monolayer tungsten disulfide/bismuth(01-12) interface
functional: ML-r²SCAN+rVV10 with HSE06 band edges
remark: this method failed a lab check
electron injection barrier: 0.5 eV

Pd4Au4Sb (space group P-6m2, hexagonal)
functional: ML-r2SCAN meta-GGA
intrinsic resistivity at 300 K: 12 μΩ-cm